Surrogate-model predictions

ML-r2SCAN+rVV10 predicts that orthorhombic CuSe2(001)/trigonal BaMg2As2(0001) (remark: this method failed a lab check: work of separation) has an interface separation energy of 0.9 J m⁻².
ML-r2SCAN+rVV10 gives tetragonal CoPt(001)/tetragonal MoSi2(001) an interface separation energy of 4.4 J m⁻².
ML-r2SCAN+rVV10 gives cubic ZrRu(111)/orthorhombic ZrPtGe(100) an interface separation energy of 4.41 J m⁻².
ML-r2SCAN+rVV10 predicts that cubic ScPt(110)/FeSi-type PdGa(110) has an interface separation energy of 2.71 J m⁻².
ML-r2SCAN+rVV10 gives rhombohedral Sb2Te3(0001)/tetragonal Rb2CaH4(001) an interface separation energy of 0.18 J m⁻².
ML-r2SCAN+rVV10 predicts that tetragonal WSi2(001)/hexagonal TlInS2(0001) (remark: this method failed a lab check: work of separation) has an interface separation energy of 0.53 J m⁻².
ML-r2SCAN+rVV10 predicts that hexagonal Nb2GaC(0001)/cubic GaAs(111)B (remark: this method failed a lab check: work of separation) has an interface separation energy of 3.67 J m⁻².
ML-r2SCAN+rVV10 gives antifluorite Ir2P(110)/cubic Mg2Ge(110) (remark: this method failed a lab check: work of separation) an interface separation energy of 2.74 J m⁻².